crystal  method  remark  electron injection barrier [eV]
a-Al0.5Ta0.5O1.45N0.36 in contact with 4H-SiC  ML-r²SCAN with hybrid band edges  a learned potential made the glass; this method failed a lab check  0.10
a-Al0.6Mg0.4O0.95N0.24 in contact with 4H-SiC  ML-r²SCAN with hybrid band edges  a learned potential made the glass; this method failed a lab check  0.33
amorphous Ti0.9Hf0.1O2 on monolayer MoSe2  ML-r²SCAN with hybrid band edges  a learned potential made the glass; this method failed a lab check  0.08
a-HoLuO3 in contact with 3C-SiC  ML-r²SCAN with hybrid band edges  a learned potential made the glass; this method failed a lab check; 4f levels left out  2.73
amorphous Hf0.6Sc0.4O1.8 on SiGe  ML-r²SCAN with hybrid band edges  a learned potential made the glass; this method failed a lab check  2.05
a-Al0.8Si0.2O0.64N0.64 in contact with InGaAs2  ML-r²SCAN with hybrid band edges  a learned potential made the glass; this method failed a lab check  2.68
a-Zr0.8Hf0.2O1.45N0.36 in contact with 1L-WS2  ML-r²SCAN with hybrid band edges  a learned potential made the glass; this method failed a lab check  1.28
a-Nb0.8Mg0.2O1.6N0.4 in contact with InP  ML-r²SCAN with hybrid band edges  a learned potential made the glass; this method failed a lab check  1.11
a-Nb0.8Si0.2O2.4 in contact with 1L-WSe2  ML-r²SCAN with hybrid band edges  a learned potential made the glass; this method failed a lab check  -0.42
a-B0.9Ta0.1O1.6 in contact with 1L-WSe2  ML-r²SCAN with hybrid band edges  a learned potential made the glass; this method failed a lab check  1.74
a-Dy2O3 in contact with SiGe  ML-r²SCAN with hybrid band edges  a learned potential made the glass; this method failed a lab check; 4f levels left out  1.82
a-Hf0.7Lu0.3O1.85 in contact with 4H-SiC  ML-r²SCAN with hybrid band edges  a learned potential made the glass; this method failed a lab check  0.72
amorphous Al0.6Si0.4O1.7 on InAs  ML-r²SCAN with hybrid band edges  a learned potential made the glass; this method failed a lab check  4.41
a-In0.7La0.3O1.5 in contact with InGaAs2  ML-r²SCAN with hybrid band edges  a learned potential made the glass; this method failed a lab check  0.36
a-Ga0.6Hf0.4O1.7 in contact with GaAs  ML-r²SCAN with hybrid band edges  a learned potential made the glass; this method failed a lab check  0.89
a-NbO1.82N0.45 in contact with Si  ML-r²SCAN with hybrid band edges  a learned potential made the glass; this method failed a lab check  -0.08